Machine-learning estimates, not calculations

{"formula": "P63/mmc Lu(10-11) on Fm-3m Pt(110)", "xc": "ML-estimated r2SCAN+rVV10", "W_sep [J/m^2]": 5.95}
{"formula": "ZrIr3(111) (Pm-3m) on top of La4Ti3O12(0001) (R-3)", "xc": "ML-estimated r2SCAN+rVV10", "remark": "this method failed a lab check: work of separation", "W_sep [J/m^2]": 1.74}
{"formula": "Cd(0001) (P63/mmc) on top of MgPd(110) (Pm-3m)", "xc": "ML-estimated r2SCAN+rVV10", "W_sep [J/m^2]": 1.75}
{"formula": "P63/mmc ScAl3C3(0001) on Fd-3m Si(111)", "xc": "ML-estimated r2SCAN+rVV10", "W_sep [J/m^2]": 1.89}
{"formula": "CrO2(100) (P42/mnm) on top of KBr(100) (Fm-3m)", "xc": "ML-estimated r2SCAN+rVV10", "remark": "this method failed a lab check: work of separation", "W_sep [J/m^2]": 0.45}
{"formula": "V(110)/MoB2(10−14) (rhombohedral MoB2 type) stack", "xc": "ML-estimated r2SCAN+rVV10", "remark": "this method has passed no lab check, and failed one on pairs that react", "W_sep [J/m^2]": 5.14}
{"formula": "Tm(0001) (P63/mmc) on top of CdS(10-10) (P63mc)", "xc": "ML-estimated r2SCAN+rVV10", "remark": "this method failed a lab check: work of separation", "W_sep [J/m^2]": 2.18}
{"formula": "NbSi2(0001) (P6222) on top of SrS(100) (Fm-3m)", "xc": "ML-estimated r2SCAN+rVV10", "remark": "this method failed a lab check: work of separation", "W_sep [J/m^2]": 1.14}
{"formula": "Ca(100) (Fm-3m) on top of NbRuSb(100) (F-43m)", "xc": "ML-estimated r2SCAN+rVV10", "remark": "this method failed a lab check: work of separation", "W_sep [J/m^2]": 1.98}
{"formula": "LiOH(001) (P4/nmm) on top of PbS(110) (Fm-3m)", "xc": "ML-estimated r2SCAN+rVV10", "W_sep [J/m^2]": 0.37}
{"formula": "Pnma NiSi(001) on Cmcm CaAg(001)", "xc": "ML-estimated r2SCAN+rVV10", "W_sep [J/m^2]": 2.25}
{"formula": "Pd4S(100) (P-421c) on top of Ba5Nb4O15(0001) (P-3m1)", "xc": "ML-estimated r2SCAN+rVV10", "remark": "this method failed a lab check: work of separation", "W_sep [J/m^2]": 1.16}
{"formula": "PdAs2(110) (Pa-3) on top of V3Sb(110) (Pm-3n)", "xc": "ML-estimated r2SCAN+rVV10", "W_sep [J/m^2]": 4.15}
{"formula": "BaZrO3(110) (Pm-3m) on top of Lu2Ti2O7(110) (Fd-3m)", "xc": "ML-estimated r2SCAN+rVV10", "W_sep [J/m^2]": 1.51}
{"formula": "NbO(100) (Pm-3m) on top of KSmS2(10-14) (R-3m)", "xc": "ML-estimated r2SCAN+rVV10", "remark": "this method failed a lab check: work of separation", "W_sep [J/m^2]": 1.62}
{"formula": "Fm-3m Ac(110) on Pnma LaFeO3(100)", "xc": "ML-estimated r2SCAN+rVV10", "remark": "this method failed a lab check: work of separation", "W_sep [J/m^2]": 1.69}
{"formula": "Nb(111) (Im-3m) on top of ZrO2(111) (Fm-3m)", "xc": "ML-estimated r2SCAN+rVV10", "remark": "this method failed a lab check: work of separation", "W_sep [J/m^2]": 1.89}
{"formula": "Fe3C(010) (Pnma) on top of PdHg(101) (P4/mmm)", "xc": "ML-estimated r2SCAN+rVV10", "W_sep [J/m^2]": 3.09}
{"formula": "CuZn(110)/OsB2(110) (ruthenium diboride type) stack", "xc": "ML-estimated r2SCAN+rVV10", "remark": "this method has passed no lab check, and failed one on pairs that react", "W_sep [J/m^2]": 3.02}
{"formula": "LaGa2(10-12) (P6/mmm) on top of W(110) (Im-3m)", "xc": "ML-estimated r2SCAN+rVV10", "W_sep [J/m^2]": 3.07}
{"formula": "TiSi2(010) (Fddd) on top of SrF2(111) (Fm-3m)", "xc": "ML-estimated r2SCAN+rVV10", "remark": "this method failed a lab check: work of separation", "W_sep [J/m^2]": 0.55}
{"formula": "WB(001) (I41/amd) on top of PtS(101) (P42/mmc)", "xc": "ML-estimated r2SCAN+rVV10", "remark": "this method failed a lab check: work of separation", "W_sep [J/m^2]": 1.96}
{"formula": "Al(111) (Fm-3m) on top of PaAs2(001) (P4/nmm)", "xc": "ML-estimated r2SCAN+rVV10", "W_sep [J/m^2]": 1.25}
{"formula": "Sr2NI(0001) (R-3m) on top of CaF2(111) (Fm-3m)", "xc": "ML-estimated r2SCAN+rVV10", "W_sep [J/m^2]": 0.15}
{"formula": "Mg(0001)/Sc-terminated ScB2(11−21) (aluminium diboride type) stack", "xc": "ML-estimated r2SCAN+rVV10", "remark": "this method has passed no lab check, and failed one on pairs that react", "W_sep [J/m^2]": 1.42}
{"formula": "Pm-3m TmIn3(100) on Fm-3m Al(100)", "xc": "ML-estimated r2SCAN+rVV10", "W_sep [J/m^2]": 1.8}
{"formula": "I4/mmm In(101) on Pnma Ca2SiO4(010)", "xc": "ML-estimated r2SCAN+rVV10", "remark": "this method failed a lab check: work of separation", "W_sep [J/m^2]": 0.77}
{"formula": "WSi2(001) (I4/mmm) on top of YSi2(10-11) (P6/mmm)", "xc": "ML-estimated r2SCAN+rVV10", "W_sep [J/m^2]": 2.15}
{"formula": "LaCu2(0001) (P6/mmm) on top of TaB(111) (Cmcm)", "xc": "ML-estimated r2SCAN+rVV10", "W_sep [J/m^2]": 3.55}
{"formula": "RbDyO2(0001) (R-3m) on top of Si(111) (Fd-3m)", "xc": "ML-estimated r2SCAN+rVV10", "W_sep [J/m^2]": 0.51}
{"formula": "YPt3(100) (Pm-3m) on top of ScPdSb(100) (F-43m)", "xc": "ML-estimated r2SCAN+rVV10", "remark": "this method failed a lab check: work of separation", "W_sep [J/m^2]": 2.98}
{"formula": "V2B3(010) (Cmcm) on top of CuAl(11-2) (C2/m)", "xc": "ML-estimated r2SCAN+rVV10", "W_sep [J/m^2]": 3.85}